Surrogate-model predictions for known or invented materials (not calculations)

| crystal | theory | remark | formation energy [eV/atom] |
|---|---|---|---|
| amorphous As52Sb12Te22S14 | ML-r2SCAN+D3 | a learned potential made the glass | 0.06 |
| glassy Si$_{12}$Te$_{17}$Se$_{71}$ (at.%) | ML-r2SCAN+D3 | a learned potential made the glass | -0.07 |
| glassy Mg$_{0.69}$Si$_{0.27}$La$_{0.04}$O$_{1.14}$N$_{0.1}$ | ML-r2SCAN | a learned potential made the glass | -2.77 |
| glassy As$_{57}$Te$_{32}$Se$_{11}$ (at.%) | ML-r2SCAN+D3 | a learned potential made the glass | 0.11 |
| glassy (SiO$_{2}$)$_{0.611}$(Y$_{2}$O$_{3}$)$_{0.167}$(Ta$_{2}$O$_{5}$)$_{0.146}$(Al$_{2}$O$_{3}$)$_{0.076}$ | ML-r2SCAN | a learned potential made the glass | -3.16 |
| glassy Sr$_{0.56}$Si$_{0.44}$O$_{0.98}$N$_{0.31}$ | ML-r2SCAN | a learned potential made the glass | -2.68 |
| glassy Si$_{0.38}$Ti$_{0.33}$Sc$_{0.29}$O$_{1.24}$N$_{0.41}$ | ML-r2SCAN | a learned potential made the glass | -2.64 |
| amorphous Ge92Sr8 oxynitride with 36% N | ML-r2SCAN | a learned potential made the glass | -1.55 |
| glassy Si$_{0.87}$Y$_{0.13}$O$_{1.18}$N$_{0.5}$ | ML-r2SCAN | a learned potential made the glass | -2.37 |
| glassy (SrO)$_{0.54}$(SiO$_{2}$)$_{0.402}$(Y$_{2}$O$_{3}$)$_{0.058}$ | ML-r2SCAN | a learned potential made the glass | -3.25 |
| amorphous Te24S25As51 | ML-r2SCAN+D3 | a learned potential made the glass | 0.05 |
| glassy (La$_{2}$O$_{3}$)$_{0.314}$(SiO$_{2}$)$_{0.54}$(Al$_{2}$O$_{3}$)$_{0.146}$ | ML-r2SCAN | a learned potential made the glass | -3.36 |
| glassy Si$_{11}$As$_{5}$Te$_{57}$Se$_{27}$ (at.%) | ML-r2SCAN+D3 | a learned potential made the glass | -0.02 |
| amorphous Si84La11Mg5 oxynitride with 40% N | ML-r2SCAN | a learned potential made the glass | -2.19 |
| glassy Ge$_{24}$Si$_{9}$S$_{67}$ (at.%) | ML-r2SCAN+D3 | a learned potential made the glass | -0.36 |
| glassy (SiO$_{2}$)$_{0.788}$(Y$_{2}$O$_{3}$)$_{0.133}$(Ta$_{2}$O$_{5}$)$_{0.079}$ | ML-r2SCAN | a learned potential made the glass | -3.09 |
| glassy (SiO$_{2}$)$_{0.611}$(Y$_{2}$O$_{3}$)$_{0.25}$(Ta$_{2}$O$_{5}$)$_{0.139}$ | ML-r2SCAN | a learned potential made the glass | -3.24 |
| glassy Si$_{0.92}$Ta$_{0.04}$Sc$_{0.04}$O$_{1.45}$N$_{0.36}$ | ML-r2SCAN | a learned potential made the glass | -2.49 |
| amorphous Ga9Se91 | ML-r2SCAN+D3 | a learned potential made the glass | -0.04 |
| amorphous Sb74La26 oxide | ML-r2SCAN | a learned potential made the glass | -2.20 |
| glassy Ga$_{8}$Ge$_{7}$Sb$_{12}$Se$_{73}$ (at.%) | ML-r2SCAN+D3 | a learned potential made the glass | -0.17 |
| glassy (SiO$_{2}$)$_{0.551}$(Ta$_{2}$O$_{5}$)$_{0.261}$(Al$_{2}$O$_{3}$)$_{0.109}$(Y$_{2}$O$_{3}$)$_{0.08}$ | ML-r2SCAN | a learned potential made the glass | -3.05 |
| amorphous Al49Sb42La9 oxynitride with 32% N | ML-r2SCAN | a learned potential made the glass | -1.98 |
| glassy (TiO$_{2}$)$_{0.671}$(La$_{2}$O$_{3}$)$_{0.198}$(SiO$_{2}$)$_{0.132}$ | ML-r2SCAN | a learned potential made the glass | -3.21 |
| glassy Ge$_{18}$As$_{7}$Te$_{45}$Se$_{30}$ (at.%) | ML-r2SCAN+D3 | a learned potential made the glass | -0.01 |
| amorphous Sb19Si13Se68 | ML-r2SCAN+D3 | a learned potential made the glass | -0.24 |
| glassy Si$_{0.47}$Y$_{0.38}$Al$_{0.15}$O$_{1.04}$N$_{0.47}$ | ML-r2SCAN | a learned potential made the glass | -2.68 |
| glassy Si$_{0.58}$Al$_{0.36}$Y$_{0.06}$O$_{0.99}$N$_{0.53}$ | ML-r2SCAN | a learned potential made the glass | -2.31 |
| amorphous As19Ga8S73 | ML-r2SCAN+D3 | a learned potential made the glass | -0.10 |
| amorphous Ga45Si6Se49 | ML-r2SCAN+D3 | a learned potential made the glass | -0.55 |
| amorphous Al46Si37Sc17 oxide | ML-r2SCAN | a learned potential made the glass | -3.13 |
| glassy Si$_{17}$Se$_{66}$S$_{17}$ (at.%) | ML-r2SCAN+D3 | a learned potential made the glass | -0.18 |